Estimates, from a fitted model

ML-estimated volume modulus [GPa]
CuGe 102
Ho3NdO6 151
Fe0.9Ni0.1 146
Re2Os 382
KCsPOF5 19.3
Ca2MoO6H2 55
YbCd2Bi2 43.5
Nd3Te39RhSe 27.3
Mg0.997Al1.991Zn0.01Cr0.002O4 197
B0.95N0.05 (Fm-3m) 189
MnCsO2 49.9
Pr0.1Ce0.9 21.9
Si7In3 70
MnAlZn2 92
Ir0.9Ru0.1 338
Zr3K4S14 29.3
Gd0.7Nb0.3 51
Lu2CaP2H8O14 (P1) 66
In3O2Y9 75
As2S2.96Se0.04 14.1
NH4As4O6Cl 25.0
Mn2.43Fe0.47Ca0.12Al1.98Si2.85Ge0.15O12 179
W3Al 271
Mn2Rh 132